{"formula": "molybdenum diselenide (0001) (P6₃/mmc)/strontium fluoride (111) (Fm3̄m) heterostructure", "xc": "ML-r2SCAN+rVV10 with HSE06 band edges", "valence band offset of MoSe₂ with respect to SrF₂ [eV]": 4.13}